In place of calculations or measurements, all entries below give a machine-learned model's estimate of what the named method would yield. Some random noise has been added.

Question: For Sn on a host lattice site at the interface between Ca5Ge3 (relaxed from COD 1525750) and Si(110) (remark: an idealized interface), what is the interfacial segregation energy (energy at the preferred interface site, taking the semiconductor interior as zero) in ML-estimated r2SCAN? Answer: -1.0 eV.
For one Cl atom in an interstitial position at the plane of contact between Ti3Sb and SiGe(001) (remark: an idealized interface), we find the ML-estimated r2SCAN segregation energy (energy change on moving the dopant from inside the semiconductor to its most stable interface site) to be -3.65 eV.
Evaluating the minimum segregation energy (interface minus semiconductor interior, at the most favourable site) for a substitutional Ga atom at the interface of ScGe on SiGe(001) (remark: an idealized interface) with ML-estimated r2SCAN gives -0.7 eV.
Checked the ML-estimated r2SCAN interface segregation energy (referenced to the dopant inside the semiconductor, negative if the best interface site attracts it) for the TaB2/SiGe(110) heterointerface hosting an extra Ru atom between lattice sites (remark: an idealized interface) and got -1.7 eV.
Checked the ML-estimated r2SCAN segregation energy (minimum dopant energy over interface sites minus its energy within the semiconductor) for Bi at a site normally held by Si where NiAs meets SiGe(001) (remark: an idealized interface) and got -1.2 eV.
Property: bulk-to-interface transfer energy (dopant energy at the best interface site minus that in the semiconductor); system: an extra F atom between lattice sites where TaN meets Ge(111) (remark: an idealized interface); ML-estimated r2SCAN value: -0.2 eV.
For reference, the ML-estimated r2SCAN dopant segregation energy (positive if the dopant prefers the semiconductor interior to every interface site) for interstitial Hf at the interface that Si(001) forms with Yb (fcc) (remark: an idealized interface) is about -1.67 eV.
ML-estimated r2SCAN | interstitial Co placed at the amorphous Si0.9Ge0.1O2-on-Si(001) interface (remark: an idealized interface; a learned potential made the glass) | segregation energy (minimum dopant energy over interface sites minus its energy within the semiconductor) | about -0.8 eV
In the ML-estimated r2SCAN description of an interface between amorphous TaYO4 and Si(001) containing Te on a host lattice site (remark: an idealized interface; a learned potential made the glass), the interfacial dopant segregation energy is -1.5 eV.
According to ML-estimated r2SCAN, the interfacial segregation energy for a substitutional Al atom at the boundary between Ge(110) and a film of ZrSi2 (remark: an idealized interface) equals -0.28 eV.
Going by ML-estimated r2SCAN, the segregation energy (final minus initial energy as the dopant leaves the semiconductor interior for the best interface site) for Au at an interstitial site in the interfacial region of WGe2 (MoSi2 type)/Ge(111) (remark: an idealized interface) should be -1.4 eV.
For As on a host lattice site located at the Ge(001)/Sb boundary (remark: an idealized interface), the ML-estimated r2SCAN bulk-to-interface transfer energy (dopant energy at the best interface site minus that in the semiconductor) is about -1.11 eV.
For the interface segregation energy (lowest-energy interface site minus semiconductor bulk site) for an interface between amorphous Al2Si2O7 and Ge(001) containing interstitial Mn (remark: an idealized interface; a learned potential made the glass), the ML-estimated r2SCAN value is -2.20 eV.
Q: What is the ML-estimated r2SCAN best-site segregation energy for interstitial Co at an interface site in the Mo3Ge (A15)/Si(111) stack (remark: an idealized interface)? A: -2.4 eV.
Within the ML-estimated r2SCAN approximation, the bulk-to-interface segregation energy for Se at a site normally held by Si at the interface of Si(001) with an overlayer of TiGa3 (remark: an idealized interface) takes the value -1.5 eV.
For a system consisting of interstitial B at the junction of amorphous HfO2 and Ge(001) (remark: an idealized interface; a learned potential made the glass), the ML-estimated r2SCAN segregation energy per dopant atom is -6.0 eV.
